{"formula": "La2Pd4AlSn3", "sg": "Pnma", "xc": "ML-r²SCAN", "free-carrier plasma frequency [eV]": 3.72}
{"formula": "NiRh2Te3", "sg": "No. 164", "xc": "ML-r2SCAN+rVV10", "free-carrier plasma frequency [eV]": 3.60}
{"formula": "Cu2InTe2S", "sg": "No. 9", "xc": "ML-r2SCAN+rVV10", "free-carrier plasma frequency [eV]": 2.64}
{"formula": "Te2Mg3Ga5", "sg": "No. 36", "xc": "ML-r²SCAN", "free-carrier plasma frequency [eV]": 3.22}
{"formula": "FeSn2Cl2", "sg": "No. 139", "xc": "ML-r²SCAN", "free-carrier plasma frequency [eV]": 2.24}
{"formula": "La6C2Sb3", "sg": "No. 139", "xc": "ML-r²SCAN", "free-carrier plasma frequency [eV]": 1.94}
{"formula": "Zr5In3B", "sg": "R3m", "xc": "ML-r²SCAN", "free-carrier plasma frequency [eV]": 2.23}
{"formula": "NbMoRhGa", "sg": "No. 47", "xc": "ML-r²SCAN", "free-carrier plasma frequency [eV]": 4.89}